ML estimates for known or invented materials (not calculations)

Compound & Method & Remark & Result \\
\hline
Cd0.0625Mg0.9375Se0.9375Te0.0625/In0.1875Ga0.8125Sb on In0.75Al0.25As(001) & ML-HSE06 + spin-orbit coupling & this method failed a lab check & VBM of Cd0.0625Mg0.9375Se0.9375Te0.0625 relative to In0.1875Ga0.8125Sb -2.28 eV \\
Al0.75In0.25N/Al0.6875In0.3125N interface on a (0001) GaN substrate & ML-HSE06 + spin-orbit coupling & this method failed a lab check & VBM of In0.25Al0.75N relative to In0.3125Al0.6875N -0.17 eV \\